Surrogate-model predictions

[ML-predicted r²SCAN] 4H-carborundum [P63mc], La–vacancy pair moving on the C sublattice, charge state +3: migration barrier = 5.43 eV
[ML-predicted HSE06] w-aluminium nitride, Na_Al–Ga_Al pair: binding energy (positive if they attract) (Ga_Al(0) + Na_Al(+1) → Ga_Al–Na_Al(+1)) = 0.06 eV